Machine-learning estimates, not calculations

{"compound": "Zr3Te(100) (I-4) on AuBr(001) (P4_2/ncm)", "method": "ML-predicted r2SCAN+rVV10", "remark": "this method failed a lab check: work of separation", "work of separation (WoS) [J/m2]": 2.2}
{"compound": "FeNi3(111) (Pm-3m) on TiGe2(001) (Fddd)", "method": "ML-predicted r2SCAN+rVV10", "work of separation (WoS) [J/m2]": 3.9}